All results below come from a machine-learned surrogate that estimates what the named method would give; none is a calculation or measurement. Some random noise has been added.

The table lists the ML-HSE06 interstitial trapping energy (energy before capture minus energy after, neutral charge states throughout) for silicon-I containing an interstitial F atom attached to the vacancy-centred Al3V cluster as about 3.6 eV.
Density functional theory with ML-r2SCAN puts the segregation energy (minimum dopant energy over interface sites minus its energy within the semiconductor) for an interstitial vanadium atom at the interface of Si(001) with an overlayer of HfTiO₄ (remark: an idealized interface; a learned potential made the glass) at -0.57 eV.
For reference, the ML-HSE06 cluster binding energy (isolated neutral vacancy and dopants minus the neutral cluster) for a cluster of three Si substituted next to a vacancy in α-Ge is about 0.2 eV.
[ML-HSE06] The binding energy (positive if they attract) (between neutral defects) for a Hf–Fe defect pair (Hf_i–Fe_i) in Ge (germanium) is about 1.9 eV.
Checked the ML-HSE06 binding energy (positive if they attract) (between neutral defects) for Ga on Si's site next to interstitial vanadium in zinc-blende SiGe (F-43m, an ordered alloy) and got 1.4 eV.
ML-r2SCAN puts the segregation energy (negative when the best interface site is more stable than a site inside the semiconductor) for a single Nb interstitial at the interface between IrGa and Si(111) (remark: an idealized interface) at about -2.9 eV.
The interfacial work of separation (both surfaces relaxed, impurity retained by the one that binds it more strongly) for an interface holding Si at 0.54 monolayer coverage between Mo(110) and tetragonal zirconia-structured ZrO₂(001) (remark: this method failed a lab check: a work of adhesion's change between two substrates), according to ML-r2SCAN+rVV10, is 1.08 J/m².
The ML-r2SCAN+rVV10 number for the interfacial work of separation of Ag(001) bonded to Pd₂Si(112̄1) with 4.7 Ti atoms per square nanometre in between (remark: this method has passed no lab check, and failed one on pairs that react) is about 2.9 J/m².
The E_bind (neutral pair from neutral constituents, positive if bound) that ML-HSE06 assigns to a defect pair of an interstitial Co atom and an As atom occupying a N lattice site in AlN (aluminium nitride) is about 1.10 eV.
ML-HSE06 puts the binding energy (positive if they attract) (between neutral defects) for the Y_{Ga}-Li_{i} associate in gallium(III) nitride at about 0.3 eV.
Property: relaxed interfacial work of separation; system: the interface between Ag(111) and HfSi(111) containing F at 10.4 atoms per nm² (remark: this method has passed no lab check, and failed one on pairs that react); ML-r2SCAN+rVV10 value: 0.5 J/m².
ML-r2SCAN+rVV10 relaxed adhesion energy (work per area to split the interface, minimized over which surface keeps the impurity) for Nb(110) on Zr-ended CaZrO₃(010) with Cr impurities at 1.0e15 cm⁻² trapped beneath the film (remark: this method failed a lab check: a work of adhesion's change between two substrates): 1.9 J/m².
Question: For one Zn atom in an interstitial position at the junction of ErAs and SiGe(001) (remark: an idealized interface), what is the interfacial dopant segregation energy in ML-r2SCAN? Answer: about -3.6 eV.
